Estimates, from a fitted model

We study Hf$_{0.25}$Pr$_{0.75}$C$_{0.94}$, whose ML-estimated formation enthalpy is -0.52 eV per atom.

We study Lu$_{0.3}$Er$_{0.7}$VO$_{4}$, whose ML-estimated energy gap is 3.76 eV.

We study Mn$_{2}$Rh$_{5}$OC$_{2}$ (P4/mbm, tetragonal), whose ML-estimated lattice constant a is 7.08 angstroms.

We study Ga$_{3}$CN$_{4}$, whose ML-estimated χ is 3.05 eV.

We study Be3Sb3Se2, whose ML-estimated Debye temperature is 307 K.

We study SiH$_{4}$, whose ML-estimated bulk modulus is 4.4 gigapascals.

We study PtSc7Cl12, whose ML-estimated highest zone-center phonon frequency is 359 cm⁻¹.

We study H$_{7}$Na$_{3}$Os$_{0.02}$Ru$_{0.98}$, whose ML-estimated energy gap is 2.80 eV.

We study Se$_{0.9}$S$_{0.1}$, whose ML-estimated energy gap is 2.40 eV.

We study Sr$_{2}$Mn$_{0.4}$Ni$_{0.6}$Ge$_{2}$O$_{7}$, whose ML-estimated energy gap is 2.93 eV.

We study C$_{0.58}$Ba$_{0.42}$, whose ML-estimated elastic constant c11 is 79 gigapascals.

We study ScCa(FSe$_{3}$)$_{2}$, whose ML-estimated energy gap is 1.58 eV.

We study Zn0.54Cd2.46P2, whose ML-estimated energy gap is 0.90 eV.

We study In2PSb, whose ML-estimated energy gap is 0.53 eV.

We study WMo2N6, whose ML-estimated formation enthalpy is -0.25 eV per atom.

We study Eu$_{2}$MgAs$_{2}$, whose ML-estimated shear wave velocity is 2378 m/s.